Ca9Ga6Pt7Rh14 [R-3m]; ML-r2SCAN (remark: probably metallic, and in good metals electrons carry most of the heat); minimum lattice thermal conductivity 0.767 W/(m K)